C6H6BrCuNO4 in P2_1/c
functional: ML-HSE06
estimated VBM–CBM gap: 3.7 eV

KRb7Tl4Ga4F24 in R3c
functional: ML-r²SCAN
static dielectric constant: 11

RaCa2Si6P6 in P42mc
functional: ML-r²SCAN+rVV10
modulus of rigidity: 42 GPa

CdF2(110)/MgH2(100), fit 3
functional: ML-r²SCAN+rVV10
remark: this method failed a lab check
work per unit area to separate the interface into two free surfaces: 1.4 J m-2

chromium metaphosphate in Cc
functional: ML-HSE06, on the structure from r²SCAN+U
ε_inf: 2.7

BaSr2Mg in Pm
functional: ML-r²SCAN
K0: 13 GPa

a-ZrO2 covered by crystalline BaSnN2
functional: ML-r²SCAN
remark: a learned potential made the glass
unrelaxed interfacial separation energy per unit area: 2.0 J m-2

Ba3(VSe4)(VS4) in P-1
functional: ML-r²SCAN
ε_inf: 6.7

TiS3 monolayer on a Zn(10-10) electrode
functional: ML-r²SCAN+rVV10
unrelaxed separation energy per unit area: 0.5 J m-2

amorphous SiSrAlOx (Si:Sr:Al = 46:38:16)
functional: ML-r²SCAN
remark: a learned potential made the glass
estimated bandgap energy with band tails included: 4.3 eV

β-AlxIn1−xGaO3 (x = 0.75)/β-Al0.5In0.25Ga1.25O3, coherently strained to (010)-oriented β-AlIn0.25Ga0.75O3
functional: an ML model of a dielectric-dependent hybrid+SOC
remark: this method failed a lab check
ΔEc (second layer relative to the first layer): -0.3 eV

holmium tantalate in I4_1/amd
functional: ML-r²SCAN, quasi-harmonic to first order
r2SCAN-calculated average linear thermal expansivity at T = 300 K: 3 ppm/°C

SrHfO3/KTaO3 on SrZrO3(001)
functional: an ML model of a dielectric-dependent hybrid+SOC
remark: this method failed a lab check
ΔEc (second layer relative to the first layer): -2.4 eV

amorphous Si-Ba-Mg-O-N (cation ratio Si:Ba:Mg = 79:11:10, N/(N+O) = 0.08)
functional: ML-r²SCAN with HSE06's shift
remark: a learned potential made the glass; this method failed a lab check
estimated optical band gap Eg from the Tauc plot: 6.1 eV

amorphous Ti52Si48 oxynitride with 42% N
functional: ML-r²SCAN
remark: a learned potential made the glass
low-frequency dielectric constant: 16

Rb2Se2O7 in P21, (001) surface
functional: ML-r²SCAN
IP: 7.1 eV

Li4Sn3S8 in R-3m
functional: ML-r²SCAN
CBM effective mass: 0.5 m_e

Ba2SiSe4 in Pnma, evaluated at temperature T = 300 K
functional: ML-r²SCAN+rVV10
phonon thermal conductivity of the isotopically pure crystal: 0.4 W/(m K)

MnZn3W4O16 in P6322, (10-10) surface, from the bulk band edges
functional: ML-r²SCAN
IP: 6.7 eV

a-SiO2 covered by InFe
functional: ML-r²SCAN
remark: a learned potential made the glass
unrelaxed interfacial separation energy per unit area: 0.0 J m-2

indium vanadate in P2/c, Sn_In defect
functional: ML-r²SCAN with HSE06 band edges
remark: further charges may be stable
ε(0/+) − Ev: 2.5 eV

YTiN2 in Pnma, neutral Vac_Y defect, under yttrium-rich conditions
functional: ML-r²SCAN
formation enthalpy: 4.2 eV

amorphous TaSiYTiOx (Ta:Si:Y:Ti = 57:28:8:7)
functional: ML-r²SCAN
remark: a learned potential made the glass
formation energy: -3.0 eV per atom

YTaCu4Pt9 in P4/mmm
functional: ML-r²SCAN
bare plasma frequency ωpl: 4.0 eV